Estimates, from a fitted model

The ML-estimated band gap of Sn2SbS0.86Se1.14I3 is roughly 1.7 eV.

The ML-estimated lattice constant a of YHg(OCeN)4 (I-4) is roughly 8.32 Å.

The ML-estimated modulus of rigidity of Cu0.05Sr1.95FeCoO5.89 is roughly 61 gigapascals.

The ML-estimated energy of formation of Ga2TiO4F2 is roughly -2.70 eV/atom.